Properties predicted by machine learning for known or invented materials:

Compound & Symmetry & Method & Estimated band gap [eV] \\
\hline
rhombohedral TlMg$_7$Zn$_6$Te$_7$Se$_7$ & R3, #146 & ML-HSE06 & 0.82 \\